# Output of a DFT surrogate for possibly hypothetical materials (not calculations)

| compound | symmetry | method | WF [eV] |
|---|---|---|---|
| Au3RhZr2(110) slab | No. 99 | ML-r²SCAN | 4.4 |